Machine-learning estimates for possibly hypothetical materials (not first-principles results):

Formula, Space group, Theory, Transverse sound speed [km/s]
Y2CoSi3Ir4, Amm2, ML-r2SCAN meta-GGA, 2.69
Y2CoTiO6, P21/c, ML-r2SCAN+U, 3.86
DyRh4Si2, Pnnm, ML-r2SCAN meta-GGA, 2.87
C6H8Mg2F6N4, C2/c, ML-r2SCAN+rVV10, 2.93
MgMnNi2Mo4O16, P21, ML-r2SCAN+U, 2.90
Sc5Co6Al, Cmmm, ML-r2SCAN meta-GGA, 3.56
TaV4Ir5, P4/mmm, ML-r2SCAN meta-GGA, 2.93
La3Sb5O12, I-43m, ML-r2SCAN meta-GGA, 2.56
LaMg2Bi2, I4/mmm, ML-r2SCAN+rVV10, 1.38
Zr2Pt2Ga, P63/mmc, ML-r2SCAN meta-GGA, 2.10
Y2Ti2Ga3, C2/m, ML-r2SCAN meta-GGA, 2.98
Sr7B4S13, C2/c, ML-r2SCAN+rVV10, 2.72
ZrCuGe, I4/mmm, ML-r2SCAN meta-GGA, 3.34
Ag4Bi3InS8, R-3m, ML-r2SCAN meta-GGA, 1.62
BaPd2Cu3, P6/mmm, ML-r2SCAN meta-GGA, 2.12
ordered SrGa1.5Al0.5, P-6m2, ML-r2SCAN meta-GGA, 2.82
Ba4P2Se, Fd-3m, ML-r2SCAN+rVV10, 1.170
CaAu2GaGe, P4/nmm, ML-r2SCAN meta-GGA, 1.59
TaTi3, Pmmn, ML-r2SCAN meta-GGA, 2.58
K3CoO2, Pnma, ML-r2SCAN meta-GGA, 1.97
TlHf2(PO4)3, R-3c, ML-r2SCAN meta-GGA, 3.22
LiRh3Pt4, P4/mmm, ML-r2SCAN meta-GGA, 2.53
Ti11Ge4Pt3C3, Pmm2, ML-r2SCAN meta-GGA, 3.28
V3Co5, Cmmm, ML-r2SCAN meta-GGA, 3.36